Machine-learning estimates, not calculations

Calculations on Ca on Al's site next to In on Al's site in wurtzite AlN with ML-estimated HSE06 (remark: shallow levels aren't counted) yield a CBM-referenced depth of ε(0/-1) of 4.52 eV.
Calculations on the Ca_Hf-K_Hf complex in monoclinic HfO2 with ML-HSE06 (remark: shallow levels aren't counted) yield a CBM-referenced depth of ε(0/-1) of 4.62 eV.
With estimated HSE06, we obtain for carbon on the selenium site paired with an extra, interstitial sodium atom in 2H-WSe2 [P63/mmc] (remark: shallow levels aren't counted) a +1/0 level below the conduction band minimum of 1.36 eV.
Calculations on indium in place of one carbon atom next to a missing silicon atom in 4H-SiC with estimated HSE06 (remark: shallow levels aren't counted) yield a +2/+1 transition level relative to the CBM (downward) of 2.99 eV.
Calculations on a complex of aluminum substituting for silicon and nitrogen substituting for oxygen in α-quartz SiO2 with estimated HSE06 (remark: shallow levels aren't counted) yield a transition level below conduction band (0/-1) of 4.75 eV.